Rough figures, taken from calculations and perturbed at random

rutile O2Sn, vacancy-assisted diffusion of substitutional Sr on Sn sites, -6 charge state / approximate r²SCAN (remark: The guest and the vacancy have formal charges of one sign, so they may repel, and be kept together only by the definition) / 3D migration energy barrier Em: 2.46 eV
TiO2 (space group P42/mnm), Mn migration by the interstitial mechanism, rutile, charge +3, unpaired electrons: 4 / approximate r²SCAN / migration energy (Em) parallel to [0 0 1]: 0.57 eV
α-quartz GeO2, migration of the Cr interstitial, +2 charge state, unpaired electrons: 4 / approximate HSE06 / migration energy (Em) parallel to [0 0 1]: 0.19 eV
SiC (space group P63mc), In migration by the interstitial mechanism, 4H, charge +1 / approximate r²SCAN / E_mig within the (0 0 1) plane: 3.33 eV